Estimates for ideal, clean interfaces

hexagonal Ti(10-10) on orthorhombic InPO4(112); ML-estimated r2SCAN+rVV10 (remark: this method failed a lab check: work of separation); interface separation energy: 3.16 J/m^2
hexagonal Ru(10-11) on CrSi2-type TaGe2(10-10); ML-estimated r2SCAN+rVV10; interface separation energy: 4.59 J/m^2
hexagonal Dy(0001) on cubic Pd3Sn(111); ML-estimated r2SCAN+rVV10; interface separation energy: 3.21 J/m^2
face-centered cubic Rh(110) on cubic ZnS(100); ML-estimated r2SCAN+rVV10 (remark: this method failed a lab check: work of separation); interface separation energy: 2.17 J/m^2
cubic Xe(111) on cubic InP(111)B; ML-estimated r2SCAN+rVV10; interface separation energy: 0.13 J/m^2
CrB-type TaB(010) on cubic Si(110); ML-estimated r2SCAN+rVV10 (remark: this method failed a lab check: work of separation); interface separation energy: 4.53 J/m^2
tetragonal MgH2(101) on monoclinic ScTaO4(010); ML-estimated r2SCAN+rVV10; interface separation energy: 1.17 J/m^2
Pm-3m BaSnO3(110) on F-43m NbFeSb(110); ML-estimated r2SCAN+rVV10; interface separation energy: 2.48 J/m^2
hexagonal TiB2(10-11) on pyrite-type PdAs2(110); ML-estimated r2SCAN+rVV10; interface separation energy: 2.33 J/m^2
tetragonal CoPt(001) on trigonal BaZnO2(01-12); ML-estimated r2SCAN+rVV10 (remark: this method failed a lab check: work of separation); interface separation energy: 1.82 J/m^2
body-centered cubic Li(100) on cubic antiperovskite Ca3PN(100); ML-estimated r2SCAN+rVV10 (remark: this method failed a lab check: work of separation); interface separation energy: 1 J/m^2
cubic CdSe(110) on stannite-type Cu2CdGeTe4(110); ML-estimated r2SCAN+rVV10; interface separation energy: 0.65 J/m^2
hexagonal MgB2(10-11) on B3 AlSb(111)B; ML-estimated r2SCAN+rVV10 (remark: this method failed a lab check: work of separation); interface separation energy: 1.32 J/m^2
orthorhombic RuSb2(010) on orthorhombic RuAs2(101); ML-estimated r2SCAN+rVV10; interface separation energy: 1.97 J/m^2
orthorhombic LaRh(111) on cubic ScAl3(110); ML-estimated r2SCAN+rVV10; interface separation energy: 2.62 J/m^2
FeB-type TiB(001) on body-centered cubic Li(100); ML-estimated r2SCAN+rVV10; interface separation energy: 2.47 J/m^2
P4/mmm FePt(001) on P42/mmc PtS(101); ML-estimated r2SCAN+rVV10 (remark: this method failed a lab check: work of separation); interface separation energy: 2.77 J/m^2
hexagonal MoC(10-10) on cubic BaO(100); ML-estimated r2SCAN+rVV10 (remark: this method failed a lab check: work of separation); interface separation energy: 0.78 J/m^2
V(110)/B-terminated MgB2(10−14) (aluminium diboride type); ML-estimated r2SCAN+rVV10 (remark: this method has passed no lab check, and failed one on pairs that react); work of interfacial separation per unit area: 3.51 J/m^2
hexagonal NbN(10-10) on tetragonal CdAs2(100); ML-estimated r2SCAN+rVV10 (remark: this method failed a lab check: work of separation); interface separation energy: 0.68 J/m^2
trigonal Ti2O(0001) on hexagonal Mo2GaC(0001); ML-estimated r2SCAN+rVV10; interface separation energy: 5.87 J/m^2
body-centered cubic Mo(111) on SiC(110) (F-43m); ML-estimated r2SCAN+rVV10 (remark: this method failed a lab check: work of separation); interface separation energy: 3.51 J/m^2
orthorhombic IrSi(010) on tetragonal CuInS2(101); ML-estimated r2SCAN+rVV10 (remark: this method failed a lab check: work of separation); interface separation energy: 1.76 J/m^2
body-centered cubic Li(110) on WC-type ZrTe(10-10); ML-estimated r2SCAN+rVV10; interface separation energy: 1.37 J/m^2